Approximate values from a learned model for known or invented materials:

1. SrInO2Br (No. 63), Cl(O) defect: ML-HSE06 (remark: further charges may be stable) (0/-1) acceptor level above the valence band 3.66 eV
2. SiW2O6 (No. 6): ML-r2SCAN E_f -2.32 eV/atom
3. germanium monosulfide (No. 84): ML-r2SCAN+rVV10 E_f -0.23 eV/atom
4. calcium magnesium carbonate (No. 148), B(O) defect, at the chemical potential limit most favorable to the defect: ML-r2SCAN with HSE06 band edges (remark: further charges may be stable) formation energy for EF in the middle of the band gap 5.39 eV
5. K3GdBr3Cl3 (No. 4): ML-r2SCAN+rVV10 effective mass of holes 6.8 m_0
6. HfFe2Mg (P4/mmm), (111) surface: ML-r2SCAN workfunction 4.02 eV
7. KNa11Al4F24 (Cc): ML-r2SCAN effective mass of holes 38 m_0
8. Cs2HgSnTeSe3 (No. 1): ML-r2SCAN+rVV10 predicted Eg 1.81 eV
9. Cs4TiCO6 (111) surface (No. 29), from the bulk band edges: ML-HSE06 valence band maximum below the vacuum level 4.06 eV
10. Cu3Au(111)/tetragonal zirconia-type ZrO2(001): ML-r2SCAN+rVV10 with HSE06 band edges φBn 1.23 eV
11. glassy Ga8Sb3Te89: an ML model of a learned potential density 5.76 g cm⁻³
12. junction between Si1−xGex (x = 0.1875) and Si0.8125Ge0.09375Sn0.09375, (001) orientation, at the in-plane lattice constant of Si0.125Ge0.875: ML-HSE06 + SOC (remark: this method failed a lab check) valence band lineup (Si0.8125Ge0.1875 measured from Si0.8125Ge0.09375Sn0.09375) -0.04 eV
13. Sc4AuGe2As (No. 21): ML-r2SCAN E_f -1.00 eV/atom
14. La6CAg5 (No. 12): ML-r2SCAN+rVV10 shear modulus 15.9 GPa
15. amorphous W79Ca21: ML-r2SCAN (remark: a learned potential made the glass) density 12.06 g cm⁻³
16. glassy Ge30Se7Te63: ML-r2SCAN+rVV10 (remark: a learned potential made the glass) Young's modulus 20.7 GPa